Surrogate-model predictions

Calculations on hexagonal NbN(10-10)/cubic BaS(100) with ML-predicted r²SCAN+rVV10 (remark: this method failed a lab check: work of separation) yield a work of separation of 0.65 J/m².
With ML-predicted r²SCAN+rVV10, we obtain for CsCl-type PrHg(100)/monoclinic Ta<sub>2</sub>Te<sub>3</sub>(20-1) a work of separation of 1.62 J/m².